Estimates, from a fitted model

# ML-estimated bulk modulus [GPa]; ML-estimated heat of formation [eV/atom]; ML-estimated coefficient of thermal conductivity [W/m·K]; ML-estimated modulus of rigidity [GPa]
Ibam Ge₀.₈Si₀.₂S₂, 21.3 -0.54 3.13 13.6
H₅NaO₃, 22.3 -1.22 2.06 13.1
Fe1.59Mg0.41SiO4, 145 -2.41 2.84 59
TiAgO2, 137 -2.25 3.89 51
P2₁/c As₄Fe, 106 -0.19 5.9 88
AsPt13, 265 0.02 26.2 56
C₂P₂Zn, 33.6 0.36 5.6 16.4
Cu₆In₅, 85 -0.06 65 35.1
Be₂Ge₂O₇Rb₂, 63 -2.39 2.70 36.3
Co₄Pr₄Sb, 60 -0.37 1.95 22.2
LuS2, 93 -1.87 2.76 49.2
Be₀.₅₃Zn₀.₄₇O, 170 -2.48 20.2 83
BaCa₆Co₃O₁₀, 107 -2.63 2.45 57
Au₂C₄GeN₄, 12.8 0.42 2.53 8.4
O₇Pd₂Sm₂, 190 -2.12 4.90 84
ClGa₅O₇, 140 -2.19 6.1 61